Output of a DFT surrogate for materials that may not exist (not first-principles results):

| Crystal | Symmetry | Case | Method | Remark | Result |
|---|---|---|---|---|---|
| monoclinic Ti3Sc2Mo intermetallic | C2/m | - | ML-DFT-r2SCAN | - | predicted bandgap energy 0.0 eV |
| tetragonal cesium vanadium selenide CsV5Se8 | P4_2/mmc | - | ML-DFT-r2SCAN | - | room-temperature resistivity 212 μΩ·cm |
| orthorhombic copper indium zirconium selenide CuInZrSe3 | Cmcm | Sb replacing Se | ML-r2SCAN with HSE06 band edges | further charges may be stable | (+1/0) level relative to the valence band maximum 0.1 eV |
| triclinic gallium vanadium molybdenum oxide GaVMoO7 | P-1 | - | ML-PBEsol+U | - | static dielectric constant κ 12 |
| film of In(101) on Ta3N5(011) (pseudobrookite type) | - | - | ML-r2SCAN+rVV10 with HSE06 band edges | - | Schottky barrier to the conduction band 0.0 eV |
| hexagonal WSe2(0001)/rhombohedral InSe(0001) heterointerface | - | - | ML-r2SCAN+rVV10 with HSE06 band edges | - | valence band offset E_v(WSe2) − E_v(InSe) 0.6 eV |
| film of Ca5Au3 on Si(001), with segregated In | - | - | ML-DFT-r2SCAN | - | γ_int 0.1 J/m2 |
| CoOs/Al2O3 interface | - | - | ML-DFT-r2SCAN | a learned potential made the glass | rigid work of separation 1.7 J/m2 |